crystal & space group & system & theory & remark & result \\
\hline
Tm₂O₂Se & P-3m1 & H at an interstitial site & an ML model of the study of a defect (r2SCAN, against HSE06's band edges) & further charges may be stable & formation energy of the defect with the Fermi level at mid-gap, under growth conditions that favour it 1.54 eV \\
YCo₅/diamond(110) stack & - & - & ML-r2SCAN & - & interface energy E_int 3.85 J/m2 \\
In₃AsS₃ & R3m & - & ML-r2SCAN & - & B0 37.3 GPa \\
Bi₂Te₂S(0001)/tantalum pentoxide (100) stack & - & - & ML-r2SCAN+rVV10 with HSE06 band edges & - & barrier height for holes going from Bi₂Te₂S to Ta₂O₅ 3.29 eV \\